Estimates, from a fitted model

Recall that the ML-estimated formation energy of NiInLa4 is -0.40 eV/atom.
Recall that the ML-estimated band gap of ZrCaSiO5 (C2/c, monoclinic) is 5.8 eV.
Recall that the ML-estimated lattice constant a of LuCs3Se3 (P213, cubic) is 11.48 Angstrom.
Recall that the ML-estimated elastic constant c12 of NaCaAu3Br3F21 is 21.6 GPa.
Recall that the ML-estimated thermal conductivity of HoCuSeO is 1.82 W/(m K).
Recall that the ML-estimated melting point of Be3RbBr7 is 610 K.
Recall that the ML-estimated thermal conductivity of InP0.95Sb0.05 is 18.4 W/(m K).
Recall that the ML-estimated thermal conductivity of Li5RbTe3 is 2.45 W/(m K).